Machine-learning estimates (not calculations).

- MgSnAsP (space group R3m): ML-r2SCAN shear modulus 26.2 GPa
- amorphous SiO2/HfO2 gate stack with 75% Bi–25% Ge oxide dipole layer: ML-r2SCAN (remark: a learned potential made the glass; this method failed a lab check; the HfO2 is largely crystalline) change in threshold voltage -0.615 V
- WO3 (space group Pna2_1), W vacancy, under the most favorable growth conditions for the defect: ML-r2SCAN with HSE06 band edges (remark: further charges may be stable) defect formation energy E^f for a mid-gap Fermi level 7.38 eV
- AgMo6S8 Chevrel phase (0001): ML-r2SCAN work function 4.91 eV
- ML MoSe2 on a Pd (110) electrode: ML-r2SCAN+rVV10 work of adhesion W_adh for rigid separation 1.47 J/m^2
- amorphous Fe47W34Si19 oxide: ML-r2SCAN (remark: a learned potential made the glass) static dielectric constant ε_0 9.3
- melt-quenched amorphous Ti0.62Sc0.38O1.81: ML-r2SCAN+rVV10 (remark: a learned potential made the glass) density ρ 3.92 g/cm³
- In6SnAs2Se3 (space group C2/m): ML-r2SCAN predicted E_g 0.00 eV
- melt-quenched amorphous Ga0.63Zn0.21Ge0.16O1.475: ML-r2SCAN+rVV10 (remark: a learned potential made the glass) formation energy per atom -1.88 eV atom⁻¹
- TiWN2 (space group Pnma), (101) surface: ML-r2SCAN work function 3.42 eV
- Os2As3Se (space group P21), (001) surface: ML-r2SCAN+rVV10 E_vac − E_VBM 5.18 eV
- I4_1md TaP (101) on I-42d ZnGeAs2 (110): ML-r2SCAN+rVV10 with HSE06 band edges (remark: this method failed a lab check) E_c − E_F at the interface 0.50 eV
- La4Ni2Ag5 (space group P2/m): ML-r2SCAN enthalpy of formation -0.24 eV atom⁻¹
- C2/m MnPS3 (001) deposited on Cmcm MgTi2O5 (001): ML-r2SCAN+rVV10 (remark: this method failed a lab check) ideal work of separation (W_sep) 0.35 J/m^2
- Ag3VO4 (space group Pmn2_1): ML-r2SCAN clamped-ion dielectric permittivity ε(∞) 5.36
- Ti2Cr2Ni12P4Au7 (space group Amm2): ML-r2SCAN enthalpy of formation -0.32 eV atom⁻¹
- BaPdSi (space group P2_13): ML-PBEsol + spin-orbit coupling electrical resistivity at 300 K 46.0 micro-ohm cm
- SrBe(OH)4 (space group I4_1/acd), H diffusing interstitially, ion charge: 2, path: the easiest: ML-HSE06 on a learned potential's paths activation barrier for hopping 0.30 eV
- Mg2BN2Br (11-1) (space group C2/c): ML-r2SCAN surface formation energy 0.70 J/m^2
- BaCaMo2O8 (space group I-4m2): ML-r2SCAN clamped-ion dielectric permittivity ε(∞) 3.12
- B4TaN2 (space group Imma): ML-r2SCAN electrical resistivity at 300 K 18.2 micro-ohm cm
- Ca2BiSbO6 (space group Immm): ML-r2SCAN clamped-ion dielectric permittivity ε(∞) 4.47
- CrFeAl4 (102) (space group P4/mmm): ML-r2SCAN work function 4.40 eV
- Pm-3m LuMg (110) deposited on I222 Ag2BaSnSe4 (001): ML-r2SCAN+rVV10 (remark: this method failed a lab check) ideal work of separation (W_sep) 2.07 J/m^2